Crystal, Theory, γ_int [J m⁻²]
Ti3Ga/diamond(110) interface, ML-DFT-r2SCAN, 2.52